# Estimates from a network trained on simulations for known or invented materials

Crystal; Symmetry; Case; Theory; Remark; Result
Cu6Zn3Sn3Se4S8; Cm; Sb on Sn's site, in the growth that favours it most; ML-r2SCAN with HSE06 band edges; further charges may be stable; formation energy for E_F in the middle of the band gap 0.9 eV
BaCu₃O₄; Cmmm, orthorhombic; nitrogen-for-oxygen substitution (N(O)), growth conditions most conducive to defect formation; ML-r2SCAN with HSE06 band edges; further charges may be stable; formation energy for E_F in the middle of the band gap 3.0 eV
Pb₂AcPaS₆; R3, rhombohedral; magnesium-for-protactinium substitution (Mg(Pa)), growth conditions most conducive to defect formation; ML-r2SCAN+rVV10 with HSE06 band edges; further charges may be stable; formation energy for E_F in the middle of the band gap 0.6 eV
CdSiSb₂; I-42d, tetragonal; tin-for-antimony substitution (Sn(Sb)), growth conditions most conducive to defect formation; ML-r2SCAN+rVV10 with HSE06 band edges; further charges may be stable; formation energy for E_F in the middle of the band gap 0.5 eV
La₂Si₂O₇; P-1, triclinic; nitrogen-for-oxygen substitution (N(O)), growth conditions most conducive to defect formation; ML-r2SCAN with HSE06 band edges; further charges may be stable; formation energy for E_F in the middle of the band gap 0.9 eV
CuAlS₂; I-42d, tetragonal; zinc interstitial (Znᵢ), growth conditions most conducive to defect formation; ML-r2SCAN with HSE06 band edges; further charges may be stable; formation energy for E_F in the middle of the band gap 3.4 eV
Hf2N2Se; P-3m1; Ce on Hf's site, in the growth that favours it most; ML-r2SCAN with HSE06 band edges; further charges may be stable; formation energy for E_F in the middle of the band gap 1.0 eV
BaSnS₃; Pnma, orthorhombic; iron-for-sulfur substitution (Fe(S)), growth conditions most conducive to defect formation; ML-r2SCAN+rVV10 with HSE06 band edges; further charges may be stable; formation energy for E_F in the middle of the band gap 1.8 eV
Cd₃Se₂S; Cc, monoclinic; chlorine interstitial (Clᵢ); an ML model of the study of a defect (r2SCAN+rVV10, against HSE06's band edges); further charges may be stable; defect formation enthalpy at mid-gap E_F under the growth conditions most favourable to the defect 2.0 eV
LuSnSe₃; R-3, rhombohedral; vacant selenium site (Vac(Se)), growth conditions most conducive to defect formation; ML-r2SCAN+rVV10 with HSE06 band edges; further charges may be stable; formation energy for E_F in the middle of the band gap 1.8 eV
RhSbS₃; Pnma, orthorhombic; fluorine-for-sulfur substitution (F(S)), growth conditions most conducive to defect formation; ML-r2SCAN with HSE06 band edges; further charges may be stable; formation energy for E_F in the middle of the band gap 0.9 eV
TeO₂; P2₁2₁2₁, orthorhombic; hydrogen interstitial (Hᵢ), growth conditions most conducive to defect formation; ML-r2SCAN with HSE06 band edges; further charges may be stable; formation energy for E_F in the middle of the band gap 0.5 eV
Mg6Se5S; C2/m; Al on Mg's site, in the growth that favours it most; ML-r2SCAN with HSE06 band edges; further charges may be stable; formation energy for E_F in the middle of the band gap 0.1 eV
Mg₅(BO₃)₃F; Pnma, orthorhombic; chlorine-for-oxygen substitution (Cl(O)), growth conditions most conducive to defect formation; ML-r2SCAN with HSE06 band edges; further charges may be stable; formation energy for E_F in the middle of the band gap 2.3 eV
Au₂S₃; Ia-3, cubic; hydrogen interstitial (Hᵢ), growth conditions most conducive to defect formation; ML-r2SCAN with HSE06 band edges; further charges may be stable; formation energy for E_F in the middle of the band gap 0.8 eV
Y₂Ge₂O₇; C2/m, monoclinic; yttrium antisite on the germanium site (Y(Ge)); an ML model of the study of a defect (r2SCAN, against HSE06's band edges, with one trapped carrier's self-interaction removed); further charges may be stable; defect formation enthalpy at mid-gap E_F under the growth conditions most favourable to the defect 1.8 eV
In2ScP3; I-4m2; Cr on Sc's site; an ML model of the study of a defect (r2SCAN, against HSE06's band edges); further charges may be stable; defect formation enthalpy at mid-gap E_F under the growth conditions most favourable to the defect 0.9 eV
CaBi2Ta2O9; Cmc21; Bi on Ca's site, in the growth that favours it most; ML-r2SCAN with HSE06 band edges; further charges may be stable; formation energy for E_F in the middle of the band gap -0.7 eV
NaPO₃; P-1, triclinic; gadolinium-for-sodium substitution (Gd(Na)), growth conditions most conducive to defect formation; ML-r2SCAN with HSE06 band edges; further charges may be stable; formation energy for E_F in the middle of the band gap 1.5 eV
Li₈TaNb₇O₂₄; R3, rhombohedral; hafnium-for-tantalum substitution (Hf(Ta)); an ML model of the study of a defect (r2SCAN, against HSE06's band edges); further charges may be stable; defect formation enthalpy at mid-gap E_F under the growth conditions most favourable to the defect 0.3 eV
Ba₂Sc₂(B₂O₅)(BO₃)₂; C2/c, monoclinic; chlorine-for-oxygen substitution (Cl(O)), growth conditions most conducive to defect formation; ML-r2SCAN with HSE06 band edges; further charges may be stable; formation energy for E_F in the middle of the band gap 1.5 eV
K5Cl4F; I4/mmm; F on K's site, in the growth that favours it most; ML-r2SCAN with HSE06 band edges; further charges may be stable; formation energy for E_F in the middle of the band gap 0.9 eV
CaCuAs; P6₃/mmc, hexagonal; magnesium-for-copper substitution (Mg(Cu)), growth conditions most conducive to defect formation; ML-r2SCAN with HSE06 band edges; further charges may be stable; formation energy for E_F in the middle of the band gap 1.5 eV
BiAsO₄; P2₁/c, monoclinic; iodine-for-oxygen substitution (I(O)), growth conditions most conducive to defect formation; ML-r2SCAN with HSE06 band edges; further charges may be stable; formation energy for E_F in the middle of the band gap 2.5 eV
InPO₄; Cmcm, orthorhombic; manganese-for-indium substitution (Mn(In)), growth conditions most conducive to defect formation; ML-r2SCAN with HSE06 band edges; further charges may be stable; formation energy for E_F in the middle of the band gap 0.3 eV
CsAs₂Se₃; Pnma, orthorhombic; chlorine-for-selenium substitution (Cl(Se)), growth conditions most conducive to defect formation; ML-r2SCAN+rVV10 with HSE06 band edges; further charges may be stable; formation energy for E_F in the middle of the band gap 0.9 eV
BaGeO₃; C2/c, monoclinic; chlorine-for-oxygen substitution (Cl(O)), growth conditions most conducive to defect formation; ML-r2SCAN with HSE06 band edges; further charges may be stable; formation energy for E_F in the middle of the band gap 1.4 eV
MgAl₂O₄; P4₁22, tetragonal; interstitial oxygen (Oᵢ), growth conditions most conducive to defect formation; ML-r2SCAN with HSE06 band edges; further charges may be stable; formation energy for E_F in the middle of the band gap 4.1 eV
Y₃FeO₆; P6₃mc, hexagonal; hafnium-for-yttrium substitution (Hf(Y)); an ML model of the study of a defect (r2SCAN, against HSE06's band edges); further charges may be stable; defect formation enthalpy at mid-gap E_F under the growth conditions most favourable to the defect -0.4 eV
Cu₂SbAlTe₄; I-4, tetragonal; vacant tellurium site (Vac(Te)), growth conditions most conducive to defect formation; ML-r2SCAN with HSE06 band edges; further charges may be stable; formation energy for E_F in the middle of the band gap 2.1 eV
Y₇AlAs₈; F-43m, cubic; arsenic antisite on the yttrium site (As(Y)); an ML model of the study of a defect (r2SCAN+rVV10, against HSE06's band edges); further charges may be stable; defect formation enthalpy at mid-gap E_F under the growth conditions most favourable to the defect 2.1 eV
RuAsP; Pmn2₁, orthorhombic; carbon-for-phosphorus substitution (C(P)), growth conditions most conducive to defect formation; ML-r2SCAN with HSE06 band edges; further charges may be stable; formation energy for E_F in the middle of the band gap 3.1 eV